Surrogate-model predictions

formula  method  remark  work of separation [J/m²]
I4/mcm RbN3(001) on P42/mnm ZnF2(100)  ML-r2SCAN+rVV10  -  0.5
P4/mmm BaNb4O6(001) on P63/mmc MoTe2(0001)  ML-r2SCAN+rVV10  this method failed a lab check: work of separation  0.68
Pmmn CuTe(001) on Fm-3m KF(100)  ML-r2SCAN+rVV10  this method failed a lab check: work of separation  0.19
tetragonal MnPt(101) deposited on tetragonal OsAl2(110)  ML-r2SCAN+rVV10  this method failed a lab check: work of separation  3.74
cubic ThN(111) deposited on cubic CoAl(110)  ML-r2SCAN+rVV10  -  3.47
cubic Bi4Si3O12(100) deposited on orthorhombic AlTaO4(010)  ML-r2SCAN+rVV10  -  1.32
hexagonal Be(0001) deposited on cubic TaIr3(100)  ML-r2SCAN+rVV10  -  5.23
TaN(11-20) [P-6m2] deposited on orthorhombic TiGe2(001)  ML-r2SCAN+rVV10  -  3.29